NaTbO2 (space group Pnma, orthorhombic) was studied in ML-HSE, where its electronic permittivity equals 3.23.